{"compound": "Ca(111) on Si3N4(10−10) (β-silicon nitride structure)", "method": "ML-r2SCAN+rVV10", "remark": "this method failed a lab check", "ideal work of separation (W_sep) [J/m^2]": 2.7}
{"compound": "Mo(110)/4H-type SiC(10−10)", "method": "ML-r2SCAN+rVV10", "remark": "this method failed a lab check", "ideal work of separation (W_sep) [J/m^2]": 4.1}
{"compound": "Pd(001) on B2O3(01−11) (trigonal boria structure)", "method": "ML-r2SCAN+rVV10", "remark": "this method failed a lab check", "ideal work of separation (W_sep) [J/m^2]": 0.5}
{"compound": "V(110)/NbB(111)", "method": "ML-r2SCAN+rVV10", "remark": "this method failed a lab check", "ideal work of separation (W_sep) [J/m^2]": 5.1}
{"compound": "Co(0001)/Ti₂N(111)", "method": "ML-r2SCAN+rVV10", "remark": "this method failed a lab check", "ideal work of separation (W_sep) [J/m^2]": 3.5}
{"compound": "Cu(001)/Mo₂N(101)", "method": "ML-r2SCAN+rVV10", "remark": "this method failed a lab check", "ideal work of separation (W_sep) [J/m^2]": 3.0}
{"compound": "AgMg(110) on Na2O(111) (antifluorite structure)", "method": "ML-r2SCAN+rVV10", "remark": "this method failed a lab check", "ideal work of separation (W_sep) [J/m^2]": 0.4}
{"compound": "Zn(0001)/Sb₂O₃(100)", "method": "ML-r2SCAN+rVV10", "remark": "this method failed a lab check", "ideal work of separation (W_sep) [J/m^2]": 0.3}
{"compound": "Ag(111)/YSi(010)", "method": "ML-r2SCAN+rVV10", "remark": "this method failed a lab check", "ideal work of separation (W_sep) [J/m^2]": 1.8}
{"compound": "W(110)/Sc₂O₃(110)", "method": "ML-r2SCAN+rVV10", "remark": "this method failed a lab check", "ideal work of separation (W_sep) [J/m^2]": 1.7}
{"compound": "Ni(111)/Y₂Si₂O₇(110)", "method": "ML-r2SCAN+rVV10", "remark": "this method failed a lab check", "ideal work of separation (W_sep) [J/m^2]": 1.2}
{"compound": "Li(110)/LaB₆(111)", "method": "ML-r2SCAN+rVV10", "remark": "this method failed a lab check", "ideal work of separation (W_sep) [J/m^2]": 1.5}
{"compound": "Na(110)/SrF₂(110)", "method": "ML-r2SCAN+rVV10", "remark": "this method failed a lab check", "ideal work of separation (W_sep) [J/m^2]": 0.4}
{"compound": "Hf(0001)/O-terminated PdCoO₂(0001)", "method": "ML-r2SCAN+rVV10", "remark": "this method failed a lab check", "ideal work of separation (W_sep) [J/m^2]": 5.9}
{"compound": "TiN(001) on IrO2(110) (rutile structure)", "method": "ML-r2SCAN+rVV10", "remark": "this method failed a lab check", "ideal work of separation (W_sep) [J/m^2]": 3.0}
{"compound": "RuAl(110) on LaScO3(100) (orthorhombic perovskite structure)", "method": "ML-r2SCAN+rVV10", "remark": "this method failed a lab check", "ideal work of separation (W_sep) [J/m^2]": 1.6}
{"compound": "Zn(0001) on W-ended WC(0001) (tungsten carbide structure)", "method": "ML-r2SCAN+rVV10", "remark": "this method failed a lab check", "ideal work of separation (W_sep) [J/m^2]": 3.1}
{"compound": "CuPd(110) on Al-ended LiAlO2(101) (γ-LiAlO2 structure)", "method": "ML-r2SCAN+rVV10", "remark": "this method failed a lab check", "ideal work of separation (W_sep) [J/m^2]": 1.4}
{"compound": "TiN(001) on MgGa2O4(001) (spinel structure)", "method": "ML-r2SCAN+rVV10", "remark": "this method failed a lab check", "ideal work of separation (W_sep) [J/m^2]": 1.3}
{"compound": "Cr(110)/LaScO₃(010)", "method": "ML-r2SCAN+rVV10", "remark": "this method failed a lab check", "ideal work of separation (W_sep) [J/m^2]": 1.9}
{"compound": "TiAl(101) on Ta-ended Ta2N(0001) (ε-Fe2N structure)", "method": "ML-r2SCAN+rVV10", "remark": "this method failed a lab check", "ideal work of separation (W_sep) [J/m^2]": 4.8}
{"compound": "Al₃Sc(111)/Nb-terminated Nb₂AlC(0001)", "method": "ML-r2SCAN+rVV10", "remark": "this method failed a lab check", "ideal work of separation (W_sep) [J/m^2]": 3.9}
{"compound": "Mo(110)/B-terminated MgB₂(0001)", "method": "ML-r2SCAN+rVV10", "remark": "this method failed a lab check", "ideal work of separation (W_sep) [J/m^2]": 6.2}
{"compound": "Cr(110) on MoSi2(101) (molybdenum disilicide structure)", "method": "ML-r2SCAN+rVV10", "remark": "this method failed a lab check", "ideal work of separation (W_sep) [J/m^2]": 4.2}
{"compound": "Sn(100)/TaN-terminated Ta₂N(11−21)", "method": "ML-r2SCAN+rVV10", "remark": "this method failed a lab check", "ideal work of separation (W_sep) [J/m^2]": 2.4}
{"compound": "TiN(001)/Bi₂O₃(010)", "method": "ML-r2SCAN+rVV10", "remark": "this method failed a lab check", "ideal work of separation (W_sep) [J/m^2]": 0.9}
{"compound": "Ni(001)/TaN-terminated Ta₂N(10−11)", "method": "ML-r2SCAN+rVV10", "remark": "this method failed a lab check", "ideal work of separation (W_sep) [J/m^2]": 3.6}
{"compound": "Li(110) on TaN-ended Ta2N(10−11) (ε-Fe2N structure)", "method": "ML-r2SCAN+rVV10", "remark": "this method failed a lab check", "ideal work of separation (W_sep) [J/m^2]": 2.1}
{"compound": "Ni(111)/B-terminated VB₂(0001)", "method": "ML-r2SCAN+rVV10", "remark": "this method failed a lab check", "ideal work of separation (W_sep) [J/m^2]": 4.6}
{"compound": "TiN(001)/Mo₂C(101)", "method": "ML-r2SCAN+rVV10", "remark": "this method failed a lab check", "ideal work of separation (W_sep) [J/m^2]": 3.0}
{"compound": "Y(0001)/LaInO₃(100)", "method": "ML-r2SCAN+rVV10", "remark": "this method failed a lab check", "ideal work of separation (W_sep) [J/m^2]": 3.6}
{"compound": "Tl(0001) on B-ended HfB2(0001) (aluminium diboride structure)", "method": "ML-r2SCAN+rVV10", "remark": "this method failed a lab check", "ideal work of separation (W_sep) [J/m^2]": 2.1}